# Estimates from a network trained on simulations for materials that may not exist (not first-principles results)

Crystal; Space group; Functional; Clamped-ion dielectric permittivity ε(∞)
trigonal La4TeSeO4; #164; ML-r²SCAN and HSE06; 5.49
monoclinic ordered MgTe0.75Se0.25; #5; ML-HSE06; 4.89
BaMoNF5; Pmn21; ML-HSE06; 2.61
monoclinic Ba2LuNbO6; #14; ML-r2SCAN; 4.53